Estimates, from a fitted model

# ML-estimated bulk modulus [GPa]
Cr2GeO4 is 133
BeZr is 106
Sr2BiRuO6 is 123
Ni3PdS2Te3 is 79
Cs3ErSi3H2O10 is 47.6
hexagonal LaSbO3 (#185) is 71
CaCeCo9Si5 is 155
Ru4Ir is 321
Na9P3Rh2Se15 is 25.4
BRhO3 is 209
HgP2 is 54
cubic Ti0.208Zn1.92Ge0.832O4 (#227) is 173
PO2 is 25.5
Co7.57Fe1.43S8 is 110
YEr(CrSe3)2 is 73
BaCo2S2O is 61
Na0.4K0.6H is 17.5
rhombohedral K13N2 (#166) is 5.7
CrClFe (P63/mmc) is 49.9
GaH is 23.9
Al0.23Fe0.77O2H is 150
BaClN2 is 35.1
Nb0.75P0.25N is 264
Cr0.92Mg0.08Sb2 is 78